Approximate values from a learned model for materials that may not exist (not calculations)

ML-r²SCAN gives Sc3Ir on amorphous SiO2 (remark: a learned potential made the glass; this method failed a lab check) an effective work function of 3.3 eV.
ML-r²SCAN predicts that a-SiO₂ with a Tl₃W overlayer (remark: a learned potential made the glass; this method failed a lab check) has an effective work function of 3.7 eV.
ML-r²SCAN gives a-HfO₂ with a crystalline Ti₃HfN₄ overlayer (remark: a learned potential made the glass; this method failed a lab check) an effective work function of 3.6 eV.
ML-r²SCAN gives a-HfO₂ with a Ti₃Mo overlayer (remark: a learned potential made the glass; this method failed a lab check) an effective work function of 3.6 eV.
ML-r²SCAN gives crystalline Mo3Rh on amorphous Al2O3 (remark: a learned potential made the glass; this method failed a lab check) an effective work function of 4.4 eV.
ML-r²SCAN gives a-Al₂O₃ with a crystalline HfAlN₂ overlayer, with 7 interfacial O atoms per nm² (remark: a learned potential made the glass; this method failed a lab check) an effective work function of 4.7 eV.
ML-r²SCAN predicts that a-HfO₂ with a crystalline Ni₃NbN₄ overlayer (remark: a learned potential made the glass; this method failed a lab check) has an effective work function of 4.3 eV.
ML-r²SCAN predicts that a-HfSiO₄ with a HfPt overlayer, with 7 interfacial O atoms per nm² (remark: a learned potential made the glass; this method failed a lab check) has an effective work function of 4.4 eV.
ML-r²SCAN gives a-Al₂O₃ with a crystalline Pt₃Nb overlayer, with 7 interfacial O atoms per nm² (remark: a learned potential made the glass; this method failed a lab check) an effective work function of 6.0 eV.
ML-r²SCAN gives Mo3W on amorphous Al2O3 (remark: a learned potential made the glass; this method failed a lab check) an effective work function of 4.0 eV.
ML-r²SCAN gives a-ZrO₂ with an AlMg overlayer (remark: a learned potential made the glass; this method failed a lab check) an effective work function of 3.5 eV.
ML-r²SCAN predicts that a-ZrO₂ with a Mn₃Zr overlayer (remark: a learned potential made the glass; this method failed a lab check) has an effective work function of 3.8 eV.
ML-r²SCAN gives a-HfSiO₄ with a La₃Ca overlayer (remark: a learned potential made the glass; this method failed a lab check) an effective work function of 3.6 eV.
ML-r²SCAN predicts that largely disordered Pb3Ti on amorphous Al2O3 with 7 O/nm² between them (remark: a learned potential made the glass; this method failed a lab check) has an effective work function of 4.6 eV.
ML-r²SCAN predicts that crystalline BaPtC2 on amorphous HfSiO4 (remark: a learned potential made the glass; this method failed a lab check) has an effective work function of 3.9 eV.
ML-r²SCAN gives a-ZrO₂ with a Zr₃Si overlayer (remark: a learned potential made the glass; this method failed a lab check) an effective work function of 3.7 eV.
ML-r²SCAN predicts that Ru3Zn on amorphous HfO2 (remark: a learned potential made the glass; this method failed a lab check) has an effective work function of 4.2 eV.
ML-r²SCAN predicts that a-Al₂O₃ with a crystalline NiOs overlayer, with 7 interfacial O atoms per nm² (remark: a learned potential made the glass; this method failed a lab check) has an effective work function of 6.0 eV.
ML-r²SCAN gives a-Al₂O₃ with a Ru₃Zr overlayer (remark: a learned potential made the glass; this method failed a lab check) an effective work function of 4.2 eV.
ML-r²SCAN predicts that a-HfO₂ with a Pt₃Bi overlayer (remark: a learned potential made the glass; this method failed a lab check) has an effective work function of 4.6 eV.
ML-r²SCAN gives a-ZrO₂ with a crystalline yttrium overlayer (remark: a learned potential made the glass; this method failed a lab check) an effective work function of 3.5 eV.
ML-r²SCAN predicts that V3Ta on amorphous ZrO2 with 7 O/nm² between them (remark: a learned potential made the glass; this method failed a lab check) has an effective work function of 4.0 eV.
ML-r²SCAN gives a-ZrO₂ with an Al₃Ca overlayer (remark: a learned potential made the glass; this method failed a lab check) an effective work function of 3.6 eV.
ML-r²SCAN predicts that a-Al₂O₃ with a crystalline Hf₃TaN₄ overlayer (remark: a learned potential made the glass; this method failed a lab check) has an effective work function of 4.9 eV.